(101̄1) Al1 B2 Mn1 Re4 surface (P6̄m2)
functional: ML-r2SCAN
surface energy γ: 2.78 J/m2